# Machine-learning estimates for real and hypothetical materials

We ran ML-r²SCAN+rVV10 on C₁₆H₁₄IVO₄ (No. 2) and found that its electron band mass is 17 m₀.

When Y4Ti3O12 (R-3) is calculated with ML-HSE06, the static εr is 52.

We ran ML-r²SCAN and r²SCAN+rVV10 on RbCoUS₃ (No. 63) and found that its high-frequency relative permittivity is 7.6.

When amorphous Si50La26Nb24 oxide is calculated with ML-r²SCAN with HSE06's shift (remark: a learned potential made the glass; this method failed a lab check), the predicted E_Tauc is 4.8 eV.

We ran ML-r2SCAN on the (101) surface plane of Zr₂Sn (No. 140) and found that its E_vac − EF is 3.6 eV.

We ran ML-r²SCAN with HSE06's shift on amorphous 51Al₂O₃-39Ta₂O₅-10La₂O₃ (mol%) (remark: a learned potential made the glass; this method failed a lab check) and found that its predicted E_Tauc is 5.0 eV.

When SrRu₂Cr₂B₄ (No. 81) is calculated with ML-r2SCAN, the ΔHf is -0.3 eV per atom.

We ran ML-r²SCAN with HSE06 band edges on CaSi2 on 6H-SiC(0001) (remark: this method failed a lab check) and found that its electron injection barrier is 0.8 eV.

When the (210) surface of MnBe2 (Fd-3m) is calculated with ML-r2SCAN, the surface formation energy is 2.8 J m⁻².

We ran ML-r2SCAN on Mn₈GaGe₃PPd₃ (No. 225) and found that its ΔHf is -0.3 eV per atom.

We ran ML-r²SCAN+rVV10 on SrN₂·6H₂O (No. 150) and found that its shear modulus is 12 GPa.

We ran ML-r²SCAN+D3 on amorphous Si₂₁Te₅₇Se₂₂ (remark: a learned potential made the glass) and found that its energy of formation is -0.1 eV per atom.